Estimates, from a fitted model

# ML-estimated ionization energy [eV]
ZrS0.97Se1.03: 6.5
Na₀.₃₄K₀.₆₆MgAs: 3.9
SmGd2I9: 6.7
ZrS₁.₆₁Se₀.₃₉: 6.8
F₄Os (Pa-3): 7.5
CaCuFSe (P4/nmm): 4.8
AsCsNa₂: 2.1
FeAgOF: 5.5